Estimates, from a fitted model

For each compound: ML-estimated energy gap [eV]; ML-estimated nanoindentation hardness [GPa]; ML-estimated Debye temperature [K]
rubidium potassium bismuth chloride Rb$_2$KBiCl$_6$: 3.28 0.58 160
thulium neodymium sulfide TmNdS$_3$: 2.26 3.24 283
indium gallium sulfide In$_{1.26}$Ga$_{0.74}$S$_3$: 2.65 3.17 250
Ca$_{2.4}$Ba$_{0.6}$BN$_3$: 2.78 5.1 363
potassium terbium erbium selenide KTb$_{0.15}$Er$_{0.85}$Se$_2$: 3.09 1.61 233
potassium lead tin iodide KPb$_{0.43}$Sn$_{0.57}$I$_3$ (Pnma): 1.65 0.50 118
Sb1.97Bi0.03Se3: 1.09 0.83 176
copper nickel oxide Cu$_{1.16}$Ni$_{0.84}$O: 1.45 3.53 305
GaAs$_{0.25}$P$_{0.75}$: 2.12 8.5 412
Cu$_{1.824}$Ni$_{0.096}$O$_{0.9}$Br$_{0.18}$: 2.18 2.58 221
PAuSe$_4$: 1.52 1.11 136
Li$_{0.85}$H$_{0.15}$Ta$_3$Bi$_4$O$_{12}$: 3.50 5.8 302
Ga$_3$V$_3$SiH$_{12}$O$_{20}$: 3.44 3.73 448
GaAs$_{0.7}$Bi$_{0.3}$: 0.39 4.21 272
potassium niobium tantalum oxide KNb$_{0.64}$Ta$_{0.36}$O$_3$: 3.18 6.8 496
CsK(TaSe4)2: 1.57 1.28 140
tin vanadium selenide Sn$_{0.95}$V$_{0.05}$Se$_2$: 1.05 1.49 179
calcium yttrium beryllium nitride CaY$_{0.08}$Be$_2$N$_{1.92}$: 3.26 10.6 701
K$_{0.92}$Mo$_{0.08}$NO$_2$: 3.15 0.72 235
ErBiMo$_{0.1}$W$_{1.9}$O$_9$: 3.17 4.99 319
Rb$_{2.98}$Na$_{0.02}$Sb$_2$Br$_9$: 2.45 0.55 136
Li$_2$Cd$_3$S$_4$O$_{12}$: 4.97 2.52 299
InSeClO$_3$: 4.22 1.81 226
Cu$_{0.22}$Ag$_{0.66}$Ga$_{0.815}$Ge$_{0.17}$S$_2$: 2.34 3.19 281
samarium vanadium sulfide Sm$_6$VS$_9$: 1.30 3.86 278
STaN$_2$: 1.43 9.1 324
Mn2SeS: 2.92 1.67 229
In$_{0.9}$Ga$_{0.1}$Ag$_{1.75}$Sb$_{5.75}$Se$_{11}$: 0.97 1.05 171
aluminum zinc nitride Al$_3$Zn$_3$N$_5$: 3.49 11.9 638
zinc magnesium arsenide Zn$_{0.8}$Mg$_{2.2}$As$_2$: 1.38 2.60 317
ScSnBS4: 1.90 2.55 289
SrFBiSe2: 0.77 1.30 195